Crystal & Symmetry & Case & Functional & Remark & Result \\
\hline
Si$_3$Ru/a-HfSiO$_4$ & - & - & ML-r²SCAN & a learned potential made the glass; this method failed a lab check & EWF 4.3 eV \\
Cr$_3$Ge & P6$_3$/mmc & chromium vacancy migration, path: the easiest & ML-r2SCAN on a learned potential's paths & - & migration barrier E$_m$ 1.0 eV \\